Estimates for ideal, clean interfaces

compound; method; remark; separation work [J/m^2]
Fd-3m LaRh2(111) on P63/mmc Mg(10-10); ML-estimated r2SCAN+rVV10; -; 2.19
hexagonal Ti2AlC(0001) on orthorhombic P(010); ML-estimated r2SCAN+rVV10; this method failed a lab check: work of separation; 3.49
rhombohedral Ti8C5(01-12) on tetragonal LuPO4(110); ML-estimated r2SCAN+rVV10; this method failed a lab check: work of separation; 1.13
cubic CoSi(110) on AuCu3-type TmIn3(110); ML-estimated r2SCAN+rVV10; -; 2.69
I-4 Cu2ZnGeTe4(001) on I4/mcm Ba3TiS5(001); ML-estimated r2SCAN+rVV10; -; 1.13
fcc Cu(111) on tetragonal V3B2(100); ML-estimated r2SCAN+rVV10; -; 4.09
hexagonal Ti(10-10) on tetragonal Sn(100); ML-estimated r2SCAN+rVV10; -; 3.13
cubic ScB12(110) on monoclinic Ta6S(001); ML-estimated r2SCAN+rVV10; -; 5.03
Pnma TlF3(010) on Fm-3m NiO(100); ML-estimated r2SCAN+rVV10; -; 1.49
cubic BaF2(110) on rhombohedral RbDyO2(10-14); ML-estimated r2SCAN+rVV10; -; 0.59
α-Pt2Si(112) on tetragonal AgAuF4(110); ML-estimated r2SCAN+rVV10; this method failed a lab check: work of separation; 1.14
γ′-Cu3Al(001) on anti-PbCl2-type Cs2S(101); ML-estimated r2SCAN+rVV10; this method failed a lab check: work of separation; 0.6